Crystal & Symmetry & Theory & G-modulus [GPa] \\
\hline
BaCuAs$_{3}$ & I4mm & ML-GGA-PBEsol & 28 \\